Estimates for ideal, clean interfaces

hexagonal MgB2(10-11) with a rutile-type RuO2(110) overlayer
functional: ML-predicted r2SCAN+rVV10
ideal work of separation: 3.09 J/m²

monoclinic MgV2O6(10-1) with an orthorhombic Pd2B(110) overlayer
functional: ML-predicted r2SCAN+rVV10
remark: this method failed a lab check: work of separation
ideal work of separation: 0.86 J/m²

P63/mmc Re(0001) on Ibam V6Si5(010)
functional: ML-predicted r2SCAN+rVV10
ideal work of separation: 4.78 J/m²

tetragonal CoPt(001) with an orthorhombic ZrSi(010) overlayer
functional: ML-predicted r2SCAN+rVV10
ideal work of separation: 5.47 J/m²

P6/mmm BaAg5(11-21) on I4/mmm In(110)
functional: ML-predicted r2SCAN+rVV10
ideal work of separation: 1.5 J/m²

cubic perovskite SrMnO3(100) with an orthorhombic K2S3(010) overlayer
functional: ML-predicted r2SCAN+rVV10
ideal work of separation: 1.32 J/m²

monoclinic BaBiO3(111) with a rhombohedral KNdS2(10-14) overlayer
functional: ML-predicted r2SCAN+rVV10
ideal work of separation: 1.1 J/m²

trigonal HfSe2(0001) with a tetragonal InGaSb2(001) [zincblende (100)] overlayer
functional: ML-predicted r2SCAN+rVV10
ideal work of separation: 0.31 J/m²

rhombohedral BaTiO3(11-20) with a hexagonal InGaO3(11-20) overlayer
functional: ML-predicted r2SCAN+rVV10
ideal work of separation: 1.45 J/m²

cubic AgBr(100) with a fcc Cu(111) overlayer
functional: ML-predicted r2SCAN+rVV10
remark: this method failed a lab check: work of separation
ideal work of separation: 1.12 J/m²

orthorhombic perovskite NdScO3(100) with a hexagonal ZnO(11-20) overlayer
functional: ML-predicted r2SCAN+rVV10
ideal work of separation: 1.6 J/m²

P-3m1 SrZn2As2(10-11) on Fm-3m CaSe(100)
functional: ML-predicted r2SCAN+rVV10
ideal work of separation: 0.78 J/m²

Cd(0001)/Al-ended Ti2AlC(0001)
functional: ML-predicted r2SCAN+rVV10
remark: this method has passed no lab check, and failed one on pairs that react
ideal work of separation: 1.39 J/m²

face-centered cubic Th(111) with a cubic TiN(100) overlayer
functional: ML-predicted r2SCAN+rVV10
ideal work of separation: 2.16 J/m²

Pm-3m LaPb3(110) on Fm-3m Cu(100)
functional: ML-predicted r2SCAN+rVV10
ideal work of separation: 1.88 J/m²

Pm-3m HfIr3(110) on Cmmm Nb5B6(010)
functional: ML-predicted r2SCAN+rVV10
ideal work of separation: 5.46 J/m²